These calculated values have been blurred a little, so none is exact

approximate HSE06 gives Al replacing a Si atom paired with an extra, interstitial K atom in α-quartz SiO2 in P3221 a E(+1/0) − E_VBM of 0.64 eV. approximate HSE06 gives the first-neighbour pair formed by Y substituting for Hf and the Ti-on-Hf substitution in polar orthorhombic HfO2 a transition level above valence band (0/-1) of 1.14 eV. approximate HSE06 predicts that the nearest-neighbour pair of a single Sn atom replacing In and a single Ga vacancy in InGaZnO4 in P2/m (an ordered alloy) (remark: the host may rearrange around v_Ga(0); v_Ga can rearrange into a lower defect) has a binding energy when E_F lies at mid-gap of 0.51 eV. approximate HSE06 predicts that Ga on interstitial sites in the +1 charge state in bulk 2H-WS2 (remark: r2SCAN's barrier changed by -0.15 eV from the smaller supercell to the larger, so it may not be converged in the cell's size) has a hopping barrier for long-range diffusion (within the (0 0 1) plane) of 1.16 eV. approximate HSE06 gives the nearest-neighbour pair of the Al-on-Ge substitution and P occupying one Ge site in hexagonal GeO2 a E_B (neutral) of 5.59 eV. approximate HSE06 predicts that a single Mn atom replacing Ga immediately neighbouring one P atom in place of a host N atom in wurtzite GaN has an energy lowering upon pairing, Mn_Ga(0) + P_N(0) → Mn_Ga–P_N(0) of 0.42 eV. approximate r2SCAN predicts that Co migration by the interstitial mechanism in SiC in P63mc (4H, charge +1, unpaired electrons: 2) has a migration barrier (within the (0 0 1) plane) of 2.23 eV. approximate HSE06 predicts that the nearest-neighbour configuration of the Ga-on-Zr substitution and the C_O substitutional defect in monoclinic ZrO2 has a transition level above valence band (+2/+1) of 2.95 eV. approximate HSE06 gives a F_O substitution paired with Sc replacing a Hf atom in HfZrO4 in Pc (an ordered alloy) an energy lowering upon pairing, F_O(+1) + Sc_Hf(-1) → F_O–Sc_Hf(0) of 0.51 eV. approximate HSE06 predicts that substitutional C on the Ge sublattice next to a Li atom at an interstitial site in diamond-cubic Ge in Fd-3m has an equilibrium binding energy at mid-gap of -0.55 eV. approximate HSE06 predicts that an empty O lattice site and the N-on-O substitution on neighbouring sites in Si2N2O in Cmc21 has a binding energy for E_F pinned at mid-gap of -0.12 eV. approximate HSE06 gives a single F atom replacing O as a nearest neighbour of F at a site normally held by O in beta-Ga2O3 (remark: at or just beyond a band edge in HSE06) a transition level for +2/0 relative to the VBM of 4 eV.